| formula | symmetry | method | long-wavelength refractive-index anisotropy |
|---|---|---|---|
| LaNaOS | R3m | ML-r²SCAN+rVV10 shifted to the HSE06 gap | 0.099 |
| MnLi$_2$As$_2$O$_7$ | P2$_1$/c | ML-r²SCAN+U shifted to the HSE06 gap | 0.028 |